Surrogate-model predictions

Compound & Functional & Remark & Work of separation per unit area [J/m²] \\
\hline
IrGe$_{4}$(10$\bar{1}$1) on RhTe(10$\bar{1}$0) & ML-predicted r2SCAN+rVV10 & - & 1.27 \\
NbSi$_{2}$(0001) on CaZn$_{2}$P$_{2}$(0001) & ML-predicted r2SCAN+rVV10 & this method failed a lab check: work of separation & 1.68 \\
Sb(01$\bar{1}$5) on MoP$_{2}$(010) & ML-predicted r2SCAN+rVV10 & - & 0.66 \\
Pm-3n W(110) on Imm2 Cu2SnTe3(010) & ML-predicted r2SCAN+rVV10 & - & 2.54 \\